The ML-estimated high-frequency dielectric constant of SrSc3Al6F29 is close to 1.83.
Likewise, Ba3P3Se10Br possesses an ML-estimated high-frequency relative permittivity of 5.5.